Learned estimates of DFT results for possibly hypothetical materials (not calculations):

CaMnZnP2 [P2/m, monoclinic] / ML-r2SCAN and r2SCAN+rVV10 / ε_s 16.7
Ca5V2O10 [P21/c, monoclinic] / ML-r2SCAN / ε_s 11.9
RbDy2Ag3Te5 [Cmcm, orthorhombic] / ML-r2SCAN and r2SCAN+rVV10 / ε_s 15.7
CuAlSi2P4 [I-42m, tetragonal] / ML-HSE06+D3 / ε_s 10.6
GaCl2F [P63/m] / ML-r2SCAN and HSE06 / ε_s 4.75
CoTeO3 [Pbca, orthorhombic] / ML-PBEsol+U / ε_s 13.7
Yb3AuO6 [P-1, triclinic] / ML-PBEsol+U / ε_s 15.4
Sr2Si [Pnma, orthorhombic] / ML-r2SCAN / ε_s 24.7
KCuHgSiTe4 [P31, trigonal] / ML-r2SCAN and r2SCAN+rVV10 / ε_s 14.1
SrZn2Ga6O12 [P-6, hexagonal] / ML-HSE06 / ε_s 15.8
InO [Imma, orthorhombic] / ML-r2SCAN / ε_s 10.4
Al2Si4O11 [P-1, triclinic] / ML-r2SCAN+rVV10 / ε_s 4.81